Surrogate-model predictions

monoclinic HfO2 (P21/c), Sn on Hf's site next to interstitial vanadium (V, which isn't a vacancy)
functional: estimated HSE
complex binding energy for EF at midgap (positive if bound): 0.25 eV

monoclinic ZrO2 (P21/c), Ga on O's site next to Nb on Zr's site
functional: ML-HSE
complex binding energy for (Ga_O–Nb_Zr)[+] from Ga_O[0] + Nb_Zr[+] (positive if bound): 0.85 eV

diamond cubic Si (Fd-3m), S on Si's site next to interstitial Mn
functional: ML-HSE
complex binding energy for (S_Si–Mnᵢ)[+] from S_Si[0] + Mnᵢ[+] (positive if bound): 1.56 eV

alpha-quartz SiO2 (P3221), Hf on Si's site next to Na on Si's site
functional: estimated HSE
complex binding energy for neutral defects (positive if bound): 1.21 eV

2H-MoS₂, Ti_Mo–Ti_Mo center
functional: ML-estimated HSE
complex binding energy for neutral defects (positive if bound): 0.12 eV

θ-Al2O3 (C2/m), Te on O's site next to interstitial H
functional: ML-HSE
complex binding energy for (Te_O–Hᵢ)[2+] from Te_O[+] + Hᵢ[+] (positive if bound): -0.14 eV

4H-SiC (P63mc), As on C's site next to Sc on Si's site
functional: estimated HSE
complex binding energy for (As_C–Sc_Si)[+] from As_C[+] + Sc_Si[0] (positive if bound): 0.46 eV

zinc-blende SiGe (F-43m), Ag on Si's site next to Bi on Ge's site, an ordered alloy
functional: estimated HSE
complex binding energy for (Ag_Si–Bi_Ge)[-] from Ag_Si[2-] + Bi_Ge[+] (positive if bound): 0.9 eV

wurtzite GaN (P63mc), Ag on Ga's site next to interstitial H
functional: ML-predicted HSE
complex binding energy for neutral defects (positive if bound): 3.79 eV

β-Ga2O3 (C2/m), In on Ga's site next to interstitial Li
functional: ML-predicted HSE
complex binding energy for (In_Ga–Liᵢ)[+] from In_Ga[0] + Liᵢ[+] (positive if bound): 0.03 eV

2H-AlN, Si_N–Ti_Al center
functional: estimated HSE
complex binding energy for (Si_N–Ti_Al)[-] from Si_N[-] + Ti_Al[0] (positive if bound): 0.53 eV

zinc-blende AsGa, Mg dopant on a Ga site next to vanadium in an interstitial position
functional: ML-HSE
complex binding energy for neutral defects (positive if bound): 1.69 eV